A fitted model's guesses (not simulated directly).

orthorhombic PdSe2(001) grown on cubic CdSe(100) by ML-r2SCAN+rVV10 (remark: this method failed a lab check) => work of separation per unit area 0.41 J m⁻²
ordered Sc0.5Al0.5N(102) surface [I-42d, No. 122], from the bulk band edges by ML-r²SCAN => ionization energy 4.75 eV
MgNa3P [P-3m1, No. 164] by ML-r²SCAN => modulus of rigidity (G) 7.7 GPa
LiV3Re3Te8 [P1] by ML-r2SCAN+rVV10 => modulus of rigidity (G) 29.3 GPa
AgAlCaSe3 [P2_1/m, No. 11] by ML-r²SCAN => CBM effective mass 0.33 mₑ
HfLa/HfO2, interfacial oxygen 7 nm⁻² by ML-r²SCAN (remark: a learned potential made the glass) => unrelaxed W_sep 3.25 J m⁻²
Na-doped Ag at 900 K by ML-r²SCAN => ΔG_seg (bulk → GB) -0.23 eV
N2O5Zr4 [C2/m, No. 12], V_N by ML-HSE06 (remark: further charges may be stable) => (1−/0) defect level above the top of the valence band 3.65 eV
AlCaCu(100) surface [P2_13, No. 198] by ML-r²SCAN => WF 3.27 eV
amorphous Sb0.42As0.35S0.15Te0.08 by ML-r2SCAN+rVV10 (remark: a learned potential made the glass) => E-modulus 28.7 GPa
LaNaSe2 [R-3m, No. 166] by ML-r2SCAN+rVV10 (remark: without LO-TO splitting) => ω_max(Γ) 185 cm^-1
FeGa3Y(100) surface [Pm-3m, No. 221] by ML-PBEsol => surface energy per unit area 1.45 J m⁻²
β-Al1.25In0.25Ga0.5O3/β-Ga0.5Al1.5O3 heterojunction, pseudomorphic on β-Ga2O3(010) by an ML model of a dielectric-dependent hybrid with spin–orbit coupling (remark: this method failed a lab check) => hole barrier from β-Al1.25In0.25Ga0.5O3 into β-Al1.5Ga0.5O3 -0.02 eV
Zr6MnRu5 [Immm], Ru migration by the vacancy mechanism, path: the easiest by ML-r2SCAN on a learned potential's paths => diffusion energy barrier 3.13 eV
Pnnm PtO2(010) on Fd-3m Si(110), fit 2 by ML-r2SCAN+rVV10 (remark: this method failed a lab check) => work of separation per unit area 4.74 J m⁻²
La4N2Ru2Y [C2/m, No. 12] by ML-r²SCAN => heat of formation -0.80 eV per atom
amorphous Al0.49Mg0.3P0.21O1.56 by ML-r2SCAN with HSE06's shift (remark: a learned potential made the glass; this method failed a lab check) => predicted optical gap E_opt from Tauc extrapolation 5.88 eV
Ni5Ga3 on top of 4H-SiC(000-1) by ML-r²SCAN => interface energy E_int 1.41 J m⁻²
La3Ni on amorphous ZrO2 by ML-r²SCAN (remark: a learned potential made the glass) => unrelaxed W_sep 3.78 J m⁻²
TlMn/Al2O3 by ML-r²SCAN (remark: a learned potential made the glass; this method failed a lab check) => effective work function 3.98 eV
Ga3Mo/ZrO2, interfacial oxygen 7 nm⁻² by ML-r²SCAN (remark: a learned potential made the glass; this method failed a lab check) => effective work function 4.37 eV
N5Sc3Ti3 [Cm, No. 8] by ML-r²SCAN => modulus of rigidity (G) 146 GPa
a-SiO2/a-HfO2 heterostructure with a ternary oxide interlayer of 75 cation% Po and 25 cation% Nb by ML-r²SCAN (remark: a learned potential made the glass; this method failed a lab check; the HfO2 is largely crystalline) => ΔVt -0.855 V
Rh(001)/YPO4(100) interface by ML-r2SCAN+rVV10 with HSE06 band edges => electron barrier height 4.06 eV